Surrogate-model predictions for real and hypothetical materials.

ML-PBEsol gives BaRh2SnP (I4mm) a ΔEf of -0.87 eV/atom.
ML-r2SCAN predicts that Y6MgSi2Se14 (P3) (temperature: 300) has a direction-averaged phonon thermal conductivity of the isotopically pure crystal at 300 K from the Boltzmann transport equation with r2SCAN of 1.03 W/(m K).
ML-r2SCAN+rVV10 gives the (20-1) surface of BaGeSiS4 (P21/m) (from the bulk band edges) a VBM depth below vacuum of 5.45 eV.
ML-HSE06 + spin-orbit coupling gives a Cd0.625Zn0.375Se/Al0.375Ga0.625As0.875Sb0.125 heterostructure, strained to GaAs (001) (remark: this method failed a lab check) a ΔEc (Al0.375Ga0.625As0.875Sb0.125 relative to Zn0.375Cd0.625Se) of 0.78 eV.
ML-r2SCAN gives BaLaPd2 (Pmmn) an incompressibility of 36.0 GPa.
ML-r2SCAN predicts that a neutral C vacancy defect in In3Zr2C4 (C2/m) (C-rich conditions) has a formation energy of 0.53 eV.
ML-r2SCAN predicts that EuAl2Si2O8 (P-3) has an effective mass of a hole (m*h) of 48 m0.
ML-r2SCAN predicts that TiV2PdN (F-43m) has a plasma energy of 2.30 eV.
ML-r2SCAN gives the Yb/AlGaN2(0001) metal-semiconductor junction a γ_int of 0.15 J/m^2.
ML-r2SCAN+rVV10 gives Zn(0001) on SrF2(111) (fluorite structure) (remark: this method failed a lab check) a work of interfacial separation per unit area of 0.36 J/m^2.
ML-r2SCAN predicts that Sr3Ga9Ir21Ru7 (P63/mmc) has a plasma energy of 2.34 eV.
ML-r2SCAN gives Rh3Zn8 (C2/m) a plasma energy of 4.77 eV.
ML-r2SCAN+D3 gives non-crystalline Ga16Si9Te9Se66 (remark: a learned potential made the glass) a formation energy per atom of -0.29 eV/atom.
ML-r2SCAN+rVV10 gives Ra3Na2Li2Sb2As2 (P2/c) (temperature: 300) a direction-averaged phonon thermal conductivity of the isotopically pure crystal at 300 K from the Boltzmann transport equation with r2SCAN of 1.12 W/(m K).
ML-r2SCAN+rVV10 gives Ag2MgSnSe4 (I-42m) (temperature: 300) a direction-averaged phonon thermal conductivity of the isotopically pure crystal at 300 K from the Boltzmann transport equation with r2SCAN of 0.62 W/(m K).
an ML model of the study of a defect (r2SCAN+rVV10, against HSE06's band edges) predicts that H in an interstitial position in BiOS (I4/mmm) (remark: further charges may be stable) has an E_f(defect) at EF = (EV + EC)/2 for the most favorable chemical potentials of 1.17 eV.
ML-r2SCAN+rVV10 predicts that Sc2RhCuSb2 (P42mc) has a shear modulus of 54 GPa.
ML-r2SCAN gives Mg3V2Ir5Pb10O30 (Imm2) a shear modulus of 63 GPa.
ML-r2SCAN gives the (10-1) surface of HfMn7Ru21W3 (Cm) a surface energy γ of 2.76 J/m^2.
ML-r2SCAN+D3 predicts that non-crystalline Ge11As10Te79 (remark: a learned potential made the glass) has a formation energy per atom of 0.10 eV/atom.
ML-HSE06 predicts that K3Y3US8 (R-3m) has an estimated VBM–CBM gap of 2.51 eV.
ML-r2SCAN+rVV10 with HSE06 band edges gives a Cr-on-In substitution in indium phosphide (InP) (F-43m) (remark: further charges may be stable) a (+1/0) CTL above the VBM of 0.39 eV.
ML-HSE06 predicts that an Ag-on-Cd substitution in cadmium sulfide (CdS) (P63mc) (remark: further charges may be stable) has a (0/-1) CTL above the VBM of 0.67 eV.
ML-r2SCAN with HSE06's shift predicts that amorphous Mg78Zr22 oxide (remark: a learned potential made the glass; this method failed a lab check) has an estimated band gap energy by the Tauc method of 5.07 eV.